Surrogate-model predictions

2H-AlN, C–Sn defect pair (C(N)–Sn(Al)) by surrogate HSE06 → binding energy of the complex (p-type limit, E_F = E_v, energy released on pairing) -0.84 eV
monoclinic Ga2O3, B–Cu defect pair (B(Ga)–Cu(Ga)) by ML-HSE06 → binding energy of the complex (neutral pair from neutral constituents, energy released on pairing) 0.4 eV
HfZrO4 (Pc), Fe on Zr's site next to Si on Hf's site, an ordered alloy by ML-predicted HSE06 → binding energy of the complex (Fe(Zr)²⁻ + Si(Hf)⁰ ⇌ (Fe(Zr)–Si(Hf))²⁻, energy released on pairing) 0.36 eV
baddeleyite (ZrO2), C–H defect pair (C(i)–H(i)) by ML-predicted HSE06 → binding energy of the complex (neutral pair from neutral constituents, energy released on pairing) 2.52 eV
corundum (Al2O3), Si–C defect pair (Si(Al)–C(i)) by ML-estimated HSE06 → binding energy of the complex (Si(Al)⁺ + C(i)⁰ ⇌ (Si(Al)–C(i))⁺, energy released on pairing) 0.57 eV
m-HfO2, As–Nb defect pair (As(O)–Nb(Hf)) by estimated HSE06 → binding energy of the complex (As(O)⁵⁺ + Nb(Hf)⁺ ⇌ (As(O)–Nb(Hf))⁶⁺, energy released on pairing) -0.79 eV
4H-SiC (No. 186), Ge–Sb defect pair (Ge(C)–Sb(C)) by surrogate HSE06 → binding energy of the complex (neutral pair from neutral constituents, energy released on pairing) -0.28 eV
zircon-type HfSiO4, La–Mg defect pair (La(Si)–Mg(Si)) by surrogate HSE06 → binding energy of the complex (neutral pair from neutral constituents, energy released on pairing) 1.24 eV
diamond-cubic Ge (Fd-3m), Pd on Ge's site next to interstitial K by ML-estimated HSE06 → binding energy of the complex (p-type limit, E_F = E_v, energy released on pairing) 0.23 eV
α-quartz SiO2 (No. 154), Al–Se defect pair (Al(Si)–Se(O)) by ML-predicted HSE06 → binding energy of the complex (Al(Si)⁰ + Se(O)⁺ ⇌ (Al(Si)–Se(O))⁺, energy released on pairing) 2.56 eV
3C-GaP, As–Mo defect pair (As(P)–Mo(Ga)) by ML-estimated HSE06 → binding energy of the complex (neutral pair from neutral constituents, energy released on pairing) 0.25 eV
wurtzite BeO (P63mc), Na on Be's site next to interstitial Cl by ML-estimated HSE06 → binding energy of the complex (Na(Be)⁰ + Cl(i)²⁺ ⇌ (Na(Be)–Cl(i))²⁺, energy released on pairing) 1.21 eV